Estimates, from a fitted model

# ML-estimated Debye temperature [K]; ML-estimated atomic volume [Å³]; ML-estimated total thermal conductivity [W/(m K)]; ML-estimated hardness [GPa]
LiErAs [F-43m]: 290 19.24 10 4.2
TaSn2GeS3: 236 22.3 4.5 2.4
ZrTaTiNbW [Im-3m]: 258 18.42 21 4.3
EuIr2As2: 207 19.32 4.1 5.6
CuSi2 [Cmce]: 484 15.53 24 9
Na0.08Li0.92CoAs: 317 14.68 10 4.5
BaInPt: 177 26.8 14 3.5
Na0.96Al0.04: 166 38.4 90 0.12
Sn9Se11: 182 27.0 2.6 1.1
YPAu [P6_3mc]: 283 19.90 2.5 4.3
FPdRu2 [P4/mmm]: 374 13.23 47 3.2
VNb2Mo: 313 16.36 49 4.0
Zr2IrSe: 255 19.27 7.0 5.8
Nb4.77Se0.4Te3.6: 255 21.5 3.6 4.2
Hf3Pd8: 331 15.70 36 4.9
Os2Pt: 405 14.27 64 4.2
Mn6InGa6: 356 15.12 10 4.7
La5LuMgSi5: 295 25.8 1.3 4.9
Cr0.6Ru0.4: 457 12.85 14 5.9
Pr2Ga10Pd3Pt3: 276 17.44 24 5.3
Mg2CuO3 [Immm]: 628 9.57 6.8 9
Au0.63Ni0.37 [Fm-3m]: 221 14.63 80 2.2
LaNbTa: 161 23.7 10 2.5
Cu5Au8: 212 15.07 200 2.0
Y0.7Zr0.3MnSi: 421 17.66 4.0 8
CaZr2Bi2: 202 26.3 6.3 2.9
Ba0.92Fe3.92Os0.08P12.04 [Im-3]: 642 14.45 9 11
Rb7Ca12Sb12: 187 37.4 1.7 1.7
Re2B3Mo3 [I4/mcm]: 536 11.24 29 22
Ba3Cu3Bi6W2O21: 282 14.34 1.4 4.5
Cs3Fe2B4: 203 24.9 4.6 4.3
CsKTl4Sn3F18: 186 17.66 0.74 1.3